Learned estimates of DFT results (not simulated directly):

Calculations on rhombohedral HfTi₄S₈ in #166 with ML-hybrid DFT (HSE06) yield a predicted energy gap of 0.00 eV. Calculations on Ho incorporated on the Sr sublattice in tetragonal Ag₂SrSnSe₄ in #82 with ML-r2SCAN with HSE06 band edges (remark: further charges may be stable; 4f levels left out) yield an ε(+1/0) − Ev of 1.11 eV. With ML-r2SCAN+rVV10, we obtain for orthorhombic Y₂OsC₂ in #62 a predicted energy gap of 0.00 eV. Calculations on Fm-3m Li2S(111) on C2/c SrRh4O7(100) with ML-r2SCAN+rVV10 with HSE06 band edges yield a ΔEv (film relative to the substrate) of -0.59 eV.